Approximate values from a learned model for materials that may not exist (not calculations):

[ML-r2SCAN with HSE06 band edges] MoSi2 contact on diamond(001) (remark: this method failed a lab check): Schottky barrier Φ_p = 0.9 eV
[ML-r2SCAN with HSE06 band edges] IrGe contact on ZnO(0001) (remark: this method failed a lab check): Schottky barrier Φ_p = 2.4 eV